# Output of a DFT surrogate (not simulated directly)

compound & space group & functional & result \\
\hline
ThB4 & P4/mbm & ML-r2SCAN, from the Fermi surface & average unscreened plasma frequency 4.83 eV \\
SrPt2Cu & I4/mmm & ML-r²SCAN & plasma frequency 4.57 eV \\